Estimates, from a fitted model

For each compound: ML-estimated formation enthalpy [eV/at.]; ML-estimated bulk modulus B [gigapascals]; ML-estimated Debye temperature [K]
Ce3Si11: -0.45 97 407
BaLiN: -0.57 42.6 239
LiNbS3 (#62): -1.2 49.8 318
Mg2ZnSnBr2F8: -2.8 48.6 318
Br3CdK: -1.5 20.2 155
Al5AgS8: -1.2 52 341
Ni3O6Sc2: -2.4 181 567
Cl4MgNa2: -2.2 27.0 295